ML estimates (not first-principles results).

ML-r2SCAN+rVV10 run on Rh(111)/Si-terminated W₅Si₃(110) stack (remark: this method failed a lab check) finished: work of separation (WoS) = 4.51 J/m2
ML-r2SCAN+rVV10 run on Ta(110) on RuO2(100) (rutile structure) (remark: this method failed a lab check) finished: work of separation (WoS) = 5.53 J/m2